Estimates for ideal, clean interfaces

Formula & Theory & Work of separation [J/m²] \\
\hline
R-3m Bi3Se4(0001) on P3112 V6C5(0001) & estimated r2SCAN+rVV10 & 1.93 \\
P21/m ZrTe3(001) on I4/mmm WSi2(001) & estimated r2SCAN+rVV10 & 0.91 \\